Learned estimates of DFT results for known or invented materials (not first-principles results).

Compound; Space group; Method; Transport spin polarization [%]
cubic La₂Ni₂₁B₆; Fm3̄m; ML-r2SCAN; 17
cubic GdCu₄Zn; F4̄3m; ML-r2SCAN; -7
cubic Ga₆Fe₄IrPd₂Rh; Fm3̄m; ML-r2SCAN; 42
cubic CeZn₆O₈I; Fm3̄m; ML-r2SCAN; 46
monoclinic Ni₂W₃Cr₂; P2₁/c; ML-r2SCAN; -1
hexagonal GdCrCa; P6̄2m; ML-r2SCAN; 0
tetragonal Ta₆Mo₁₃N₁₀; I4̄2d; ML-r2SCAN; -7
monoclinic Al₂Ga₂Co₂NiRh₈Au; Cm; ML-r2SCAN; 65
tetragonal Hf₈Co₃Al₄; P4̄m2; ML-r2SCAN; 4
orthorhombic In₁₄CuNi; Cmmm; ML-r2SCAN; 14
cubic Mn₂Ni₃Si₃; Im3̄m; ML-r2SCAN; 23
triclinic CoBe₇Pt₄; P1̄; ML-r2SCAN; 9